Values estimated by a neural network for materials that may not exist

Formula; Symmetry; Theory; Energy separation of the spin-split valence bands [meV]
O47 Ra22 V10; No. 187; ML-r2SCAN with spin–orbit coupling; 0.0
Ba6 P15 Sc5 Sr9; No. 14; ML-r2SCAN with spin–orbit coupling; 0.0
Ca1 S4 Sn2; No. 114; ML-r2SCAN with spin–orbit coupling; 1.5
Br1 Cl2 Na5 O1; No. 71; ML-r2SCAN with spin–orbit coupling; 0.0
Na2LuBe2InF12; P21/m; ML-r2SCAN with spin–orbit coupling; 0.0
Hf2 S9 Ti2 Tl2; No. 4; ML-r2SCAN with spin–orbit coupling; 0.2
Ba2GdSbO6 double perovskite; -; ML-r2SCAN with spin–orbit coupling; 0.0
NaLi3Y4Cd4F24; P-31c; ML-r2SCAN with spin–orbit coupling; 0.0
La1 O9 W1 Y3; No. 73; ML-r2SCAN with spin–orbit coupling; 0.0
Ag2 Fe2 Hg1 Se5; No. 119; ML-r2SCAN with spin–orbit coupling; 2.1
F6 Ga1 Rb1 Sn1; No. 143; ML-r2SCAN with spin–orbit coupling; 1.4
C4H8AgBrO2S; No. 19; ML-r2SCAN with spin–orbit coupling; 5.6
Al4 O9 V2; No. 165; ML-r2SCAN with spin–orbit coupling; 0.0
Al3 In1 P4; No. 215; ML-r2SCAN with spin–orbit coupling; 0.0
In1 S3 Si1; No. 12; ML-r2SCAN with spin–orbit coupling; 0.0
As2 Hf2 La1 O12 Y1; No. 149; ML-r2SCAN with spin–orbit coupling; 7.5
K2Y2ZrSe6; C2/m; ML-r2SCAN with spin–orbit coupling; 0.0
O4 Si1 V2; No. 65; ML-r2SCAN with spin–orbit coupling; 0.0
Hf2 Ru3 Sb2; No. 160; ML-r2SCAN with spin–orbit coupling; 0.4
C10H16O6; No. 15; ML-r2SCAN with spin–orbit coupling; 0.0
O6 Si2 Th1; No. 15; ML-r2SCAN with spin–orbit coupling; 0.0
Ce1 F1 La1 P2; No. 11; ML-r2SCAN with spin–orbit coupling; 0.0
Be1 Ge1 Os1; No. 107; ML-r2SCAN with spin–orbit coupling; 61.3
magnesium pyrophosphate; No. 2; ML-r2SCAN with spin–orbit coupling; 0.0